crystal, space group, functional, "directionally averaged lattice thermal conductivity κl at 300 K for a monoisotopic composition (Peierls–Boltzmann equation, r2SCAN) [W/mK]"
Mg₃P₂, "P4₂/nmc, tetragonal", ML-r²SCAN+rVV10, 5.8